Machine-learning estimates, not calculations

According to ML-estimated r2SCAN+rVV10, a film of LuPd(100) on Mg2PN3(100) (remark: this method failed a lab check: work of separation) has an ideal work of separation (W_sep) of 1.82 J/m^2.

According to ML-estimated r2SCAN+rVV10, a film of tantalum disilicide (0001) on titanium diboride (10-11) has an ideal work of separation (W_sep) of 4.08 J/m^2.

At the ML-estimated r2SCAN+rVV10 level, a film of Nb2Se(100) on nickel(111) shows an ideal work of separation (W_sep) of 3.08 J/m^2.

According to ML-estimated r2SCAN+rVV10, a film of nickel subsulfide (21-31) on iron platinum (101) has an ideal work of separation (W_sep) of 2.05 J/m^2.

According to ML-estimated r2SCAN+rVV10, a film of cesium azide (110) on YCuS2(001) has an ideal work of separation (W_sep) of 0.41 J/m^2.

According to ML-estimated r2SCAN+rVV10, ruthenium aluminide (110) on B-ended magnesium diboride (0001) (aluminium diboride structure) (remark: this method has passed no lab check, and failed one on pairs that react) has a separation work of 5.13 J/m^2.

At the ML-estimated r2SCAN+rVV10 level, a film of Ta3AlC2(0001) on arsenic telluride (201) (remark: this method failed a lab check: work of separation) shows an ideal work of separation (W_sep) of 2.76 J/m^2.

At the ML-estimated r2SCAN+rVV10 level, a film of SrMg(111) on YZn(100) shows an ideal work of separation (W_sep) of 1.83 J/m^2.

At the ML-estimated r2SCAN+rVV10 level, a film of cuprous oxide (111) on nickel chloride (0001) shows an ideal work of separation (W_sep) of 0.31 J/m^2.

According to ML-estimated r2SCAN+rVV10, a film of strontium pyroborate (001) on InGaSb2(100) [zincblende (110)] has an ideal work of separation (W_sep) of 0.46 J/m^2.

According to ML-estimated r2SCAN+rVV10, a film of silver gallium selenide (103) on magnesium silicon arsenide (100) has an ideal work of separation (W_sep) of 1.03 J/m^2.

At the ML-estimated r2SCAN+rVV10 level, Fm-3m Au(110) on Fm-3m PrH2(111) shows an ideal work of separation (W_sep) of 2.12 J/m^2.

According to ML-estimated r2SCAN+rVV10, a film of tungsten monoboride (001) on zinc oxide (10-10) (remark: this method failed a lab check: work of separation) has an ideal work of separation (W_sep) of 1.8 J/m^2.

According to ML-estimated r2SCAN+rVV10, a film of copper tantalum selenide (100) on Sr3Ti2O7(001) has an ideal work of separation (W_sep) of 0.94 J/m^2.

According to ML-estimated r2SCAN+rVV10, a film of Co2AlSi2(01-11) on zirconium(0001) has an ideal work of separation (W_sep) of 3.94 J/m^2.

According to ML-estimated r2SCAN+rVV10, a film of LaPt2(111) on Zr3O(0001) has an ideal work of separation (W_sep) of 3.37 J/m^2.

According to ML-estimated r2SCAN+rVV10, a film of iron rhodium (111) on barium telluride (100) (remark: this method failed a lab check: work of separation) has an ideal work of separation (W_sep) of 1.41 J/m^2.

At the ML-estimated r2SCAN+rVV10 level, a film of lead(111) on gallium(III) selenide (010) (remark: this method failed a lab check: work of separation) shows an ideal work of separation (W_sep) of 0.7 J/m^2.

At the ML-estimated r2SCAN+rVV10 level, a film of magnesium(0001) on magnesium metavanadate (10-1) (remark: this method failed a lab check: work of separation) shows an ideal work of separation (W_sep) of 1.94 J/m^2.

At the ML-estimated r2SCAN+rVV10 level, a film of diiron boride (001) on lithium phosphide (0001) (remark: this method failed a lab check: work of separation) shows an ideal work of separation (W_sep) of 1.7 J/m^2.

At the ML-estimated r2SCAN+rVV10 level, a film of Zr3AlN(001) on CaMg2As2(10-11) (remark: this method failed a lab check: work of separation) shows an ideal work of separation (W_sep) of 1.39 J/m^2.

According to ML-estimated r2SCAN+rVV10, Pm-3m HoMg(110) on Pm-3m NdCd(111) has an ideal work of separation (W_sep) of 1.98 J/m^2.

According to ML-estimated r2SCAN+rVV10, sodium(110) on Ta-ended tantalum nitride (10−11) (tungsten carbide structure) (remark: this method has passed no lab check, and failed one on pairs that react) has a separation work of 1.34 J/m^2.

At the ML-estimated r2SCAN+rVV10 level, a film of tantalum disulfide (0001) on tin sesquisulfide (001) (remark: this method failed a lab check: work of separation) shows an ideal work of separation (W_sep) of 0.29 J/m^2.

According to ML-estimated r2SCAN+rVV10, P4/mmm PdHg(101) on P6/mmm NdGa2(0001) has an ideal work of separation (W_sep) of 2.47 J/m^2.

At the ML-estimated r2SCAN+rVV10 level, P42/mnm MnF2(110) on Pna21 MgGeN2(100) shows an ideal work of separation (W_sep) of 1.42 J/m^2.

According to ML-estimated r2SCAN+rVV10, a film of dizirconium silicide (101) on Mg2NF(101) (remark: this method failed a lab check: work of separation) has an ideal work of separation (W_sep) of 1.5 J/m^2.

At the ML-estimated r2SCAN+rVV10 level, Ru(0001) on BaO(110) (rock salt structure) (remark: this method failed a lab check: a work of adhesion's change between two substrates) shows a separation work of 1.25 J/m^2.

According to ML-estimated r2SCAN+rVV10, vanadium(110) on yttrium orthosilicate (001) (X2 oxyorthosilicate structure) (remark: this method failed a lab check: a work of adhesion's change between two substrates) has a separation work of 1.54 J/m^2.

According to ML-estimated r2SCAN+rVV10, a film of BaAg5(10-10) on ZrRu(100) has an ideal work of separation (W_sep) of 2.7 J/m^2.

At the ML-estimated r2SCAN+rVV10 level, ruthenium(0001) on W-ended ditungsten boride (001) (CuAl2 structure) (remark: this method has passed no lab check, and failed one on pairs that react) shows a separation work of 6.23 J/m^2.

According to ML-estimated r2SCAN+rVV10, a film of copper gallium sulfide (101) on beryllium oxide (10-10) has an ideal work of separation (W_sep) of 0.4 J/m^2.